Lu3NiInS7 in P6_3 by ML-r2SCAN and HSE06 => largest shear thickness coupling k2 1 %
Sr2H3B5O11 in C2 by ML-r2SCAN => distance to the next valence band 0.05 eV
Bi6SbO12(21-34) in R-3 by ML-r2SCAN => tensile surface stress averaged over directions 0.2 N/m
LuTa32V7O40 in R-3m by ML-PBEsol => density 12 g/cm³
Sr3MnSn2O9 in P-3m1 by ML-r2SCAN+U => gap slope with pressure 53 meV/GPa
ScRu6Ni5 in Immm by ML-r2SCAN => least unscreened plasma energy over polarisations 3.1 eV
iron sesquisulfide (Fe2S3) in R-3c by ML-r2SCAN => magnetisation 0.00 T
Ca3Ni8In in R3m by ML-r2SCAN => elastic constant (C11) 178 GPa